amorphous W₄₄Ti₄₃Se₁₃ (at.%) / ML-DFT-r2SCAN (remark: a learned potential made the glass) / static dielectric constant: 18.0
Ba₂PuHfN₄ [P4mm] / ML-DFT-r2SCAN / predicted band gap: 0.34 eV
Na₅KAl₂F₁₂ [C2/c] / ML-DFT-r2SCAN / shear modulus: 27.1 GPa
In₀.₂₅Ga₀.₇₅As₀.₃₇₅P₀.₆₂₅/In₀.₁₂₅Al₀.₈₇₅P heterojunction, pseudomorphic on GaP(001) / ML-HSE06 + SOC (remark: this method failed a lab check) / hole barrier from the first layer into the second: 0.85 eV
Lu2O2S [P-3m1], temperature: 300 / ML-r2SCAN+rVV10 / mean lattice thermal conductivity with one isotope of each element at 300 K by the Boltzmann equation in r2SCAN: 17.5 W/(m K)
Ca(111)/Li₂CO₃(001) interface / ML-r2SCAN+rVV10 with HSE06 band edges / electron barrier: 1.54 eV
KNbO₃(010)/PbTe(110) heterointerface / ML-r2SCAN+rVV10 with HSE06 band edges / valence offset (film less substrate): -3.13 eV
Zn₃FeCu₂Pd₆Pt₄ [P1] / ML-DFT-r2SCAN / bulk modulus: 190 GPa
Sr₁₁SiAt₁₈ [P31c] / ML-DFT-HSE06 / electronic permittivity: 4.35
monolayer ZrS2 on 1T-TaS2 / ML-r2SCAN+rVV10 with HSE06 band edges (remark: this method failed a lab check) / electron barrier: 0.35 eV
Ba₃Sc₃Al₂Ga₄Fe₇ [P3̄], (0001) slab / ML-DFT-r2SCAN / work function: 2.01 eV
Mn₈Si [R3̄], interstitial Si (Siᵢ) diffusion, path: the easiest / ML-r2SCAN on a learned potential's paths / migration barrier: 0.86 eV